Estimates, from a fitted model

For each compound: ML-estimated thermal conductivity [W/(cm K)]; ML-estimated bulk modulus B [GPa]
Ca1.008Rb0.0394Mg0.9446Fe0.005Mn0.003C2O6 (R-3) 0.060 95
SmAgSe2 0.009 56
Pr11Co4In9 0.014 60
KZnBi 0.021 26.3
Cu1.72Zn1.16Ge0.2475Si0.7425S4 0.019 90
Ti3AuCl15 0.010 10.5
PdCO2 0.051 26.7
Al3Cr2 0.065 113
Y1.98Ni0.02O3 0.10 150
Lu2Be7Si2 0.25 114
LiMgPb 0.24 33.6
Al0.64B0.36N 0.23 229
Cs2HfMoO6 0.021 70
TeVCo2 0.16 152
CsBaF3 (Pm-3m) 0.015 37.0
SmScCd3SnGe8 0.12 69
TlSBr 0.0051 19.5
Zn0.365Ga0.4304Ge0.0227S (F-43m) 0.039 59
Yb2Er2Tb2Si6S21 0.014 56
BiCuSeCl2 0.008 41.2
Rb2SbCl3H2 0.0067 11.7
AlHS2 (Pmn21) 0.059 33.2
Cd2Ni 0.72 84
nickel rhodite 0.075 190